Estimates from a network trained on simulations for real and hypothetical materials:

When melt-quenched amorphous Si10S90 (at.%) is calculated with ML-r²SCAN+D3 (remark: a learned potential made the glass), the E_form is -0.16 eV per atom.

When ZrNiF6 (C2/m) is calculated with ML-r²SCAN+U+rVV10, the me* is 16.1 m_e.